At the ML-GW (G0W0 from r2SCAN) level, Pb₃PdSc₂O₉ [Pmm2, #25] shows an estimated VBM–CBM gap of 1.50 eV. According to ML-r2SCAN meta-GGA, Zr₂Ti₆Zn₄FeBr₃ [R3m, #160] has an ωp of 1.74 eV. At the ML-r2SCAN meta-GGA level, Rb6SrSe4 [P63mc] shows a conduction-band effective mass of 0.35 m₀. At the ML-r2SCAN meta-GGA level, Li3CdF6 [P21/c] shows a valence-band hole effective mass of 8.1 m₀.